crystal; symmetry; theory; ω_LO,max at Γ [cm-1]
vaterite-type ErBO3; C2/c, monoclinic; ML-r2SCAN+U; 1239
Ag2YInO4; I-4, tetragonal; ML-r²SCAN; 630
Al5In5P6Se6; Pnnm, orthorhombic; ML-r²SCAN; 464
Ca6VN5; P63/mcm; ML-r²SCAN; 836
KOCN; Pnma; ML-r2SCAN+rVV10; 2254
K10MgI6Br6; P-3m1, trigonal; ML-r2SCAN+rVV10; 217
TaNiGa; F-43m, cubic; ML-r²SCAN; 299
NaCr3O8; P42/mnm, tetragonal; ML-r2SCAN+U; 1066
Ba2MgN2; P21/c, monoclinic; ML-r²SCAN; 557
SrMn3(V2O7)2; P21/c, monoclinic; ML-r2SCAN+U; 947
Ti3GeO8; I-42m, tetragonal; ML-r²SCAN; 849
SrTi(AsO4)2; C2/c, monoclinic; ML-r²SCAN; 974